Estimates, from a fitted model

Columns: ML-estimated a lattice parameter [nm]; ML-estimated compression modulus [gigapascals]; ML-estimated enthalpy of formation [eV/atom]; ML-estimated Debye temperature Θ_D [K]
HoSiO (P6/mmm, hexagonal) = 0.4231 110 -2.42 420
AgSrCd2Br7 (Fd-3m) = 1.080 26 -1.32 140
Co2Ge3Se2.85S0.15 (R3) = 0.786 110 -0.36 366
CeIn (Pm-3m, cubic) = 0.4140 53 -0.58 177
KAl9Ni2 (P6/mmm) = 0.823 76 -0.29 445
Re0.97Mo0.03Si (P213) = 0.5564 260 -0.33 416
CeB (Pm-3m, cubic) = 0.3775 77 -0.47 306
YbV2BO8 (I4_1/amd, tetragonal) = 0.769 130 -2.88 470
Mg3MnF7 (P6_3/mmc, hexagonal) = 0.5809 90 -3.56 547
Sc3Co4 (R-3) = 0.810 120 -0.36 336
HoCo4.1Al0.9 (P6/mmm, hexagonal) = 0.4872 140 -0.33 361
CoCuRhO4 (Fd-3m, cubic) = 0.832 170 -1.05 361
TmPtSn (P-62m) = 0.755 120 -1.11 250
Cr0.29Ir0.71O2 (P4_2/mnm, tetragonal) = 0.4471 280 -1.17 487
InCo4P9Sn3 (Im-3, cubic) = 0.817 120 -0.36 425
Ta2AsC (P6_3/mmc, hexagonal) = 0.3278 260 -0.69 416
Fe0.96Mn0.04 (Im-3m, cubic) = 0.4406 160 0.02 463
YbHg2S2 (P-3m1, trigonal) = 0.4270 52 -1.02 168
CeCuPt (P-62m, hexagonal) = 0.5405 90 -0.73 187
Co2BrIn (Fm-3m) = 0.5016 54 -0.25 212
SbPdSeO6 (P-31c) = 0.5317 80 -1.02 365
Ta3Br4Cl4 (P-3m1, trigonal) = 0.5925 23 -1.25 158
BaSi2.76Ge0.24Au (I4mm, tetragonal) = 0.4542 79 -0.42 339
Pd6RuBr3 (R-3c) = 0.829 90 -0.23 192